At the ML-r2SCAN+rVV10 level, the (10-14) surface of NaTi5O4 [R-3m] shows a surface energy of 1.59 J/m².